Estimates for ideal, clean interfaces

* R-3m MoB2(10-14) on Pm-3m TbZn(100): ML-r²SCAN+rVV10 W_sep 3.3 J m-2
* Zr₃O(0001) (R3̄c)/Cr₃C₂(001) (Pnma) interface: ML-r²SCAN+rVV10 W_sep 4.9 J m-2
* TaGe₂(101̄1) (P6₂22)/SrAg₅(112̄1) (P6/mmm) interface: ML-r²SCAN+rVV10 W_sep 1.9 J m-2
* Nb₃Si₂(111) (P4/mbm)/MoO₂(101) (P4₂/mnm) interface: ML-r²SCAN+rVV10 W_sep 3.4 J m-2
* CuInO₂(112̄0) (R3̄m)/SrZrO₃(010) (Pnma) interface: ML-r²SCAN+rVV10 W_sep 1.4 J m-2
* Be(0001) on top of rock salt-structured SrO(110): ML-r²SCAN+rVV10 (remark: this method failed a lab check: a work of adhesion's change between two substrates) W_sep 1.6 J m-2
* Co(111) (Fm3̄m)/Co₂Al₉(101) (P2₁/c) interface: ML-r²SCAN+rVV10 W_sep 3.8 J m-2
* CuAl₂(101) (I4/mcm)/NdRhO₃(001) (Pnma) interface: ML-r²SCAN+rVV10 (remark: this method failed a lab check: work of separation) W_sep 3.3 J m-2
* TbHg(100) (Pm3̄m)/PtCoO₂(0001) (R3̄m) interface: ML-r²SCAN+rVV10 W_sep 5.6 J m-2
* R-3m Sb2Te3(0001) on I-42d CuInTe2(110): ML-r²SCAN+rVV10 W_sep 0.2 J m-2
* CaZrO₃(100) (Pnma)/YScO₃(001) (Pnma) interface: ML-r²SCAN+rVV10 W_sep 3.2 J m-2
* Pm-3m BaSnO3(100) on I4/mmm Ca4As2O(001): ML-r²SCAN+rVV10 W_sep 1.7 J m-2
* NbRh₃(100) (Pm3̄m)/Ba₂ZrS₄(001) (I4/mmm) interface: ML-r²SCAN+rVV10 (remark: this method failed a lab check: work of separation) W_sep 1.7 J m-2
* P63/mmc Os(0001) on P-3m1 Sb2Te(0001): ML-r²SCAN+rVV10 W_sep 2.2 J m-2
* Mg₃NF₃(100) (Pm3̄m)/BaMg₂Bi₂(0001) (P3̄m1) interface: ML-r²SCAN+rVV10 W_sep 0.8 J m-2
* P63/mmc Mg(10-10) on P-421c Pd4S(001): ML-r²SCAN+rVV10 W_sep 3.6 J m-2
* VN(100) (Fm3̄m)/CaZnF₄(001) (I4₁/a) interface: ML-r²SCAN+rVV10 (remark: this method failed a lab check: work of separation) W_sep 0.8 J m-2
* GaN(100) (F4̄3m)/AlSb(110) (F4̄3m) interface: ML-r²SCAN+rVV10 W_sep 2.8 J m-2
* NiSb(0001) (P6₃/mmc)/Ge(100) (Fd3̄m) interface: ML-r²SCAN+rVV10 (remark: this method failed a lab check: work of separation) W_sep 2.8 J m-2
* GaAs(100) (F4̄3m)/BaMg₂Sb₂(0001) (P3̄m1) interface: ML-r²SCAN+rVV10 W_sep 1 J m-2
* CuAu(101) on top of rock salt-structured HfC(110): ML-r²SCAN+rVV10 (remark: this method has passed no lab check, and failed one on pairs that react) W_sep 3.6 J m-2
* MoTe₂(0001) (P6₃/mmc)/CaAgAs(0001) (P6̄2m) interface: ML-r²SCAN+rVV10 W_sep 0.5 J m-2
* PrMg₂(111) (Fd3̄m)/IrGe₄(0001) (P3₁21) interface: ML-r²SCAN+rVV10 W_sep 3.2 J m-2
* Pnma NiSi(001) on P213 PtAl(110): ML-r²SCAN+rVV10 W_sep 3.3 J m-2
* Cu₆Sn₅(100) (C2/c)/Pd₃Sn(100) (Pm3̄m) interface: ML-r²SCAN+rVV10 W_sep 3 J m-2
* TaN(101̄0) (P6̄2m)/RbHoS₂(0001) (R3̄m) interface: ML-r²SCAN+rVV10 (remark: this method failed a lab check: work of separation) W_sep 0.4 J m-2
* Hf₃Te₂(001) (I4/mmm)/Ca₂Ga₂O₅(110) (Ima2) interface: ML-r²SCAN+rVV10 (remark: this method failed a lab check: work of separation) W_sep 0.5 J m-2
* YbSi₂(101̄1) (P6/mmm)/Mg₂Si(111) (Fm3̄m) interface: ML-r²SCAN+rVV10 (remark: this method failed a lab check: work of separation) W_sep 0.9 J m-2
* Sn(100) on top of ZrO₂(100) (polar orthorhombic hafnia type): ML-r²SCAN+rVV10 (remark: this method failed a lab check: a work of adhesion's change between two substrates) W_sep 0.5 J m-2
* Ni(111) on top of MnP-structured NiSi(210): ML-r²SCAN+rVV10 (remark: this method has passed no lab check, and failed one on pairs that react) W_sep 3.8 J m-2
* YPt₂(100) (Fd3̄m)/YIr₂(100) (Fd3̄m) interface: ML-r²SCAN+rVV10 W_sep 5 J m-2
* Fm-3m AcH2(110) on Fm-3m Au(100): ML-r²SCAN+rVV10 W_sep 2 J m-2